ML-r²SCAN predicts that NdHfSbSe6 (P-4, no. 81) has an average LTC at room temperature excluding isotope scattering, from r2SCAN Boltzmann transport calculations of 1.2 W m⁻¹ K⁻¹. ML-r²SCAN gives Lu2Al3Cd5As5Se5 (P-1, no. 2) an average LTC at room temperature excluding isotope scattering, from r2SCAN Boltzmann transport calculations of 1.5 W m⁻¹ K⁻¹. ML-r²SCAN predicts that LiYW2O8 (P2/c, no. 13) (temperature: 300 K) has a κ_L (isotopically pure) of 1.8 W m⁻¹ K⁻¹. ML-r²SCAN+U predicts that V2Ga2Fe2P3O18 (P6_3/m, no. 176) (temperature: 300 K) has a κ_L (isotopically pure) of 5 W m⁻¹ K⁻¹. ML-r²SCAN predicts that CsInSb4 (Imm2) (at 300 K) has a κ_L (isotopically pure) of 1.0 W m⁻¹ K⁻¹. ML-r²SCAN+U gives RhSnF4 (C2/c, no. 15) (temperature: 300 K) a κ_L (isotopically pure) of 1.8 W m⁻¹ K⁻¹. ML-r²SCAN predicts that NpLiF6 (R-3c) (at 300 K) has a κ_L (isotopically pure) of 1.8 W m⁻¹ K⁻¹. ML-r²SCAN gives NaNd(SeO4)2 (P-1, no. 2) (temperature: 300 K) a κ_L (isotopically pure) of 1.2 W m⁻¹ K⁻¹. ML-r²SCAN+rVV10 predicts that CaHgW2O6F4 (P2_1, no. 4) has an average LTC at room temperature excluding isotope scattering, from r2SCAN Boltzmann transport calculations of 1.0 W m⁻¹ K⁻¹. ML-r²SCAN predicts that NaCo5S8 (C2/m, no. 12) (temperature: 300 K) has a κ_L (isotopically pure) of 4 W m⁻¹ K⁻¹. ML-r²SCAN gives BeIn2SiN4 (P1) (temperature: 300) an average LTC at room temperature excluding isotope scattering, from r2SCAN Boltzmann transport calculations of 23 W m⁻¹ K⁻¹. ML-r²SCAN+rVV10 gives TlAg2AsS4 (I-42m, no. 121) an average LTC at room temperature excluding isotope scattering, from r2SCAN Boltzmann transport calculations of 0.32 W m⁻¹ K⁻¹. ML-r²SCAN+U gives IGaF6 (P-1) (at 300 K) a κ_L (isotopically pure) of 4 W m⁻¹ K⁻¹. ML-r²SCAN predicts that NaLuW2O8 (I-4) (at 300 K) has a κ_L (isotopically pure) of 2.3 W m⁻¹ K⁻¹. ML-r²SCAN+rVV10 gives PbInSBr (R3m, no. 160) an average LTC at room temperature excluding isotope scattering, from r2SCAN Boltzmann transport calculations of 0.8 W m⁻¹ K⁻¹. ML-r²SCAN gives Zn4Be3Si3O12Se (P-43n, no. 218) (temperature: 300 K) a κ_L (isotopically pure) of 17 W m⁻¹ K⁻¹.